Within ML-r2SCAN + SOC, Mg3SeO6 (P21/c) is found to have a r2SCAN band gap with spin-orbit coupling of 3.39 eV.

HoNiIrAs2 (I-4m2) was studied in ML-DFT-r2SCAN, where its total solar absorptance of an opaque surface equals 44.8 %.

Within ML-r2SCAN shifted to the HSE06 gap + SOC, C4H4N4O (P21/c) is found to have a Δn (long-wavelength limit) of 0.43.

Within ML-DFT-r2SCAN, AgIrBr2F4 (P-1) is found to have an E_coh per atom of 3.13 eV per atom.

KCd4As3S4O8 (P21/c) was studied in ML-r2SCAN shifted to the HSE06 gap, where its Δn (long-wavelength limit) equals 0.072.

Within ML-r2SCAN+rVV10, Pt2Si (100) with a Ti (0001) overlayer (remark: this method failed a lab check) is found to have a work of adhesion W_ad (at most 2γ_metal) of 4.61 J m⁻².

Ba3Pt2Zn2Sn4 (P-3m1) was studied in ML-r2SCAN+rVV10, where its Poisson's ratio equals 0.313.

C18H14Cl2N2Pd (C2/c) was studied in ML-r2SCAN + SOC, where its k-linear conduction-band spin-splitting coefficient equals 0.0000 eV Å.

V3IrPt4 (P-3m1) was studied in ML-DFT-r2SCAN, where its FM stabilisation energy against the most favourable competing order equals -23 meV per magnetic atom.

Within ML-DFT-r2SCAN, Fe5Pd2Ni (P4/mmm) is found to have a FM stabilisation energy against the most favourable competing order of 45 meV per magnetic atom.

Ca3WBi2(PO4)6 (R3) was studied in ML-r2SCAN+U, where its formation energy per atom including spin-orbit coupling equals -2.49 eV per atom.

Within ML-r2SCAN with HSE06 band edges, a missing O atom in ZnIn2O4 (P21/c) (under the most favorable growth conditions for the defect) (remark: further charges may be stable) is found to have a charge-state 0 formation energy (E_F at the VB maximum) of 0.89 eV.

Within ML-DFT-HSE06, Hf3MgFe2SiO12 (P1) is found to have a birefringence Δn of 0.082.

Within ML-DFT-r2SCAN, Ga3W2Y (P4/mmm) is found to have an ε_2 at 1.5 eV excluding the intraband (Drude) term of 24.7.

Within ML-HSEsol, Ga3CN3 (P42/n) is found to have a total magnetic moment per atom of 0.000 μ_B/atom.

Within ML-DFT-r2SCAN, Sr2InSi2 (Cmmm) is found to have a LSPR quality factor −ε′/ε″ (λ = 633 nm) of 0.07.